## Ba1 Na2 Pb1 S4(001) surface [No. 121]
ML-r²SCAN results
E$_{vac}$ − E$_{VBM}$: 5.1 eV

## Ba6 Be3 La4 Te15(11-20) surface [No. 186]
ML-r²SCAN results
E$_{vac}$ − E$_{VBM}$: 4.6 eV